# Neural-network predictions

Sr$_{2}$ErSbO$_{6}$ in Fm$\bar{3}$m, No. 225 by ML-DFT-r2SCAN → high-frequency dielectric constant ε$_{∞}$ 3.69
Sr$_{2}$Zn$_{6}$SiGePt$_{2}$ in I4/mmm, No. 139, (112) surface plane by ML-BEEF-vdW, on RPBE's structures → E$_{ads}$(H) from BEEF-vdW -0.22 eV
HfPd$_{2}$Ge$_{3}$ in C2/m, No. 12, (13$\bar{1}$) surface plane by ML-DFT-r2SCAN → WF 4.53 eV
Pd$_{3}$As in P6/mmm, No. 191 by ML-DFT-r2SCAN → formation energy per atom -0.28 eV per atom
Rb$_{2}$Ta$_{2}$WTeO$_{12}$ in C2/m, No. 12, (20$\bar{1}$) surface plane, from the bulk band edges by ML-DFT-HSE06 → ionization energy 6.93 eV
KBe2(BO3)F2 in R-3c, B vacancy, in the growth that favours it most by ML-r2SCAN with HSE06 band edges (remark: further charges may be stable) → midgap formation energy 4.55 eV
NiPd$_{15}$O$_{32}$ in R$\bar{3}$m, No. 166 by ML-r2SCAN+U → m$_{h}$* 7.3 mₑ
Ti$_{2}$CCl$_{2}$/1L GaTe contact by ML-r2SCAN+rVV10 → work of separation without relaxation 0.21 J/m²
Y$_{3}$CoRu$_{2}$ in P4/mmm, No. 123, single Y ↔ Ru site swap, charge: 0 by ML-DFT-r2SCAN → defect formation energy E$_{form}$ of a closely spaced antisite pair 3.05 eV
V12PdSi3 in Pmmm, neutral Pd vacancy, Pd-rich by ML-DFT-r2SCAN → formation energy E$_{f}$ 3.51 eV
Sc$_{3}$Si$_{5}$ on a H-terminated diamond(111) substrate by ML-r2SCAN with HSE06 band edges (remark: this method failed a lab check) → electron injection barrier 4.70 eV
K2V3SeS6 in Amm2 by ML-DFT-HSE06 → predicted E$_{g}$ 1.54 eV
KNH$_{2}$ (potassamide) in P2$_{1}$, No. 4 by ML-DFT-HSE06 → high-frequency dielectric constant ε$_{∞}$ 2.42
Zr$_{4}$C$_{3}$N in R$\bar{3}$m, No. 166, neutral vacancy on the nitrogen sublattice (VN), N-rich by ML-DFT-r2SCAN → formation energy E$_{f}$ 3.33 eV
AlI$_{2}$·8H$_{2}$O in Cmce, No. 64 by ML-r2SCAN+rVV10 → m$_{h}$* 6.3 mₑ
monolayer TiS3 on PtTe2 by ML-r2SCAN+rVV10 → work of separation without relaxation 0.34 J/m²
K$_{2}$Pb(SO$_{4}$)$_{2}$ (lead potassium sulfate) in R$\bar{3}$m, No. 166 by ML-DFT-r2SCAN → m$_{h}$* 3.7 mₑ
Pb-doped Au at 600 K by ML-DFT-r2SCAN → free energy of grain boundary segregation -0.47 eV
non-crystalline Ga–Sb–S (5 at.% Ga, 36 at.% Sb and 59 at.% S) by ML-r2SCAN+rVV10 (remark: a learned potential made the glass) → elastic modulus 21.6 GPa
BaLiScSe$_{3}$ in P2$_{1}$/m, No. 11, vacancy on the lithium sublattice (VLi) by ML-DD-RSH-CAM (remark: further charges may be stable) → (0/−) acceptor level above the valence band 0.25 eV
Th6TiBi2 in P-62m by ML-r2SCAN+rVV10 → plasma energy 2.40 eV
ScAgTiO$_{4}$ in P4/nmm, No. 129, neutral vacancy on the oxygen sublattice (VO), O-rich by ML-DFT-r2SCAN → formation energy E$_{f}$ 3.41 eV
InHfSnAs in R3m by ML-DFT-r2SCAN → predicted E$_{g}$ 0.00 eV
junction between GaAs and Ga$_{0.9375}$Al$_{0.0625}$As grown on AlP(001) by ML-HSE06+SOC (remark: this method failed a lab check) → CBM of the second layer relative to the first layer 0.01 eV